Estimates, from a fitted model

For each compound: ML-estimated bandgap [eV]; ML-estimated bulk modulus [GPa]; ML-estimated volume per atom [Å³]; ML-estimated highest optical mode frequency [cm⁻¹]; ML-estimated formation enthalpy [eV/at.]
Ba8Al10Bi12O41 = 3.27 59 16.18 840 -2.46
Na3TiHO4 = 4.54 48 12.82 1700 -2.27
RbK2P [Pmmn] = 1.08 16 35.6 180 -0.38
Pr2Ti2O7 = 3.42 170 12.41 770 -3.62
Pb0.85Sn0.15Te0.5Se0.35S0.15 = 0.22 45 30.4 94 -0.41
BiZnO(AsO4) = 3.32 69 13.59 900 -1.55
Nd(GaS2)3 = 2.67 58 21.5 400 -1.33
Pb0.26Ge0.74Se = 0.93 36 25.0 210 -0.36
Zr1.03Se1.9Te0.1 = 0.90 37 25.3 250 -1.48
MnZr2O5 = 3.55 160 12.69 720 -3.33
RbPTeO2 [P21/c] = 2.84 15 24.8 1100 -1.78
CrNbPb1.87Ba0.13O6 = 2.12 130 12.94 800 -2.18
In0.29Al0.71As0.41Sb0.59 = 1.38 61 27.5 350 -0.34
Cd0.96Be0.04Te = 1.61 43 32.8 270 -0.49
B0.4Ga0.6N [P63/mmc] = 3.83 130 11.06 1400 -0.80
Ga0.4As1.6Se0.3 = 1.26 37 24.0 300 -0.27
Au0.15Co0.85Sb3 [Im-3] = 0.15 100 23.2 260 -0.13
EuIr4In2Si4 = 0.31 160 17.63 460 -0.72
AlScBr6 = 3.80 13 30.8 390 -1.69
HFeI3 [Cmcm] = 2.93 15 29.6 890 -0.36
K0.95Rb0.05Ag3Se2 = 0.99 36 24.2 190 -0.50
LiCu3Yb0.7Ti0.3Se4 = 1.11 52 20.2 350 -0.86
MgAg0.874Au0.076Sb = 0.46 54 22.6 210 -0.29
Si0.9Sn0.1Se2 = 2.05 17 28.0 500 -0.55